Neither calculated nor measured, every value below is a machine-learned model's estimate of what the named method would find. Some random noise has been added.

Within the ML-estimated r2SCAN approximation, the work of separation (relaxed separated slabs minus the joined interface, per unit area, with the impurity on its preferred side) for the Pd(111)/monoclinic tungsten trioxide-type WO3(010) interface after the addition of 1.3e15 F atoms per square centimetre (remark: not checked against measurements) takes the value 0.2 J/m².
The ML-estimated r2SCAN prediction for the relaxed separation energy per unit area of an overlayer of Re(0001) on rutile-type TiO2(101) with 3/4 ML of F at the buried interface (remark: not checked against measurements) is 0.6 J/m².
Turning to the Rh(001)/PtCoO2(01-12) (delafossite structure) stack with B at 10.4 atoms per nm² between the layers (remark: not checked against measurements), the ML-estimated r2SCAN film-substrate work of separation (including relaxation, with the impurity remaining on the surface where it is more stable) amounts to 2.3 J/m2.
Using ML-estimated r2SCAN+rVV10, we find that the relaxed separation energy per unit area for TiAl(101) in contact with La2SiO5(-101) (X1 oxyorthosilicate structure) across an interface containing H at a coverage of 2/3 ML (remark: this method failed a lab check: a work of adhesion's change between two substrates) is about 0.8 J/m2.
Estimated relaxed film-substrate work of separation for NiAl(110) on fluorite-type ThO2(111) with B at an areal density of 3.2 nm^-2 where the two meet (remark: not checked against measurements) (ML-estimated r2SCAN): 1.29 J/m2.
